# Learned estimates of DFT results for possibly hypothetical materials (not calculations)

1. melt-quenched amorphous La0.57Hf0.38Zr0.05O1.715: ML-r2SCAN+rVV10 (remark: a learned potential made the glass) ΔEf -3.76 eV/atom
2. melt-quenched amorphous Zn0.74Ge0.11W0.09Sn0.06O1.35: ML-r2SCAN+rVV10 (remark: a learned potential made the glass) ΔEf -1.72 eV/atom
3. melt-quenched amorphous Se38Si36Te26: ML-r2SCAN+rVV10 (remark: a learned potential made the glass) ΔEf -0.21 eV/atom
4. amorphous Co74B13P13: ML-r²SCAN (remark: a learned potential made the glass) ΔEf -0.06 eV/atom
5. melt-quenched amorphous Sn0.79Ga0.16Zn0.05O1.87: ML-r2SCAN+rVV10 (remark: a learned potential made the glass) ΔEf -1.76 eV/atom
6. melt-quenched amorphous Ga0.8Sn0.2O1.6: ML-r2SCAN+rVV10 (remark: a learned potential made the glass) ΔEf -1.94 eV/atom
7. melt-quenched amorphous In0.57Sn0.28W0.15O1.865: ML-r2SCAN+rVV10 (remark: a learned potential made the glass) ΔEf -1.87 eV/atom
8. amorphous Cu55Zr45 oxide: ML-r2SCAN+rVV10 (remark: a learned potential made the glass) ΔEf -2.59 eV/atom
9. amorphous Ta29Au45B21P5: ML-r²SCAN (remark: a learned potential made the glass) ΔEf -0.12 eV/atom
10. melt-quenched amorphous W0.55Zr0.34Ca0.11OxNy (N/(N+O) = 0.12): ML-r2SCAN+rVV10 (remark: a learned potential made the glass) ΔEf -2.60 eV/atom
11. amorphous Si54Sc46 oxide: ML-r2SCAN+rVV10 (remark: a learned potential made the glass) ΔEf -3.31 eV/atom
12. melt-quenched amorphous Si0.66La0.26Ti0.08O1.87: ML-r2SCAN+rVV10 (remark: a learned potential made the glass) ΔEf -3.22 eV/atom
13. melt-quenched amorphous Ta0.71Zr0.24Nb0.05O2.38: ML-r2SCAN+rVV10 (remark: a learned potential made the glass) ΔEf -3.15 eV/atom
14. melt-quenched amorphous Ge32In22Te46: ML-r2SCAN+rVV10 (remark: a learned potential made the glass) ΔEf -0.07 eV/atom
15. melt-quenched amorphous Ge15S20Si53Te12: ML-r2SCAN+rVV10 (remark: a learned potential made the glass) ΔEf -0.05 eV/atom
16. melt-quenched amorphous Al17H47N21Ni15 (ρ = 2.721 g/cm³): ML-r2SCAN+rVV10 (remark: a learned potential made the glass) ΔEf -0.35 eV/atom
17. melt-quenched amorphous Ga0.32In0.27Bi0.26Si0.15O1.575: ML-r2SCAN+rVV10 (remark: a learned potential made the glass) ΔEf -1.97 eV/atom
18. amorphous Fe38Co34B28: ML-r²SCAN (remark: a learned potential made the glass) ΔEf -0.02 eV/atom
19. melt-quenched amorphous La0.39Zr0.33Ti0.17Si0.11O1.805: ML-r2SCAN+rVV10 (remark: a learned potential made the glass) ΔEf -3.61 eV/atom
20. melt-quenched amorphous Ge0.9Zn0.1: ML-r2SCAN+rVV10 (remark: a learned potential made the glass) ΔEf 0.20 eV/atom
21. melt-quenched amorphous Al30Se25Si39Te6: ML-r2SCAN+rVV10 (remark: a learned potential made the glass) ΔEf -0.33 eV/atom
22. melt-quenched amorphous As31Ga28Sb14Se27: ML-r2SCAN+rVV10 (remark: a learned potential made the glass) ΔEf -0.24 eV/atom
23. HfO₂-ZnO-In₂O₃ glass (33.5 mol% ZnO and 15.6 mol% In₂O₃, balance HfO₂): ML-r2SCAN+rVV10 (remark: a learned potential made the glass) ΔEf -2.70 eV/atom
24. melt-quenched amorphous B0.37P0.32Al0.26Ba0.05O1.795: ML-r2SCAN+rVV10 (remark: a learned potential made the glass) ΔEf -2.71 eV/atom
25. amorphous Zr64Al36 oxynitride with 12% N: ML-r2SCAN+rVV10 (remark: a learned potential made the glass) ΔEf -3.25 eV/atom
26. melt-quenched amorphous Ga46Se54: ML-r2SCAN+rVV10 (remark: a learned potential made the glass) ΔEf -0.59 eV/atom
27. amorphous Si71B24Ni5 oxide: ML-r2SCAN+rVV10 (remark: a learned potential made the glass) ΔEf -2.86 eV/atom
28. melt-quenched amorphous As22Ga5Sb9Se64: ML-r2SCAN+rVV10 (remark: a learned potential made the glass) ΔEf -0.12 eV/atom
29. melt-quenched amorphous Zr0.75Al0.25O1.875: ML-r2SCAN+rVV10 (remark: a learned potential made the glass) ΔEf -3.57 eV/atom
30. melt-quenched amorphous B0.62Al0.38OxNy (N/(N+O) = 0.44): ML-r2SCAN+rVV10 (remark: a learned potential made the glass) ΔEf -1.96 eV/atom
31. amorphous W51Co49 oxynitride with 27% N: ML-r2SCAN+rVV10 (remark: a learned potential made the glass) ΔEf -1.63 eV/atom
32. melt-quenched amorphous S15Sn4Te81: ML-r2SCAN+rVV10 (remark: a learned potential made the glass) ΔEf 0.09 eV/atom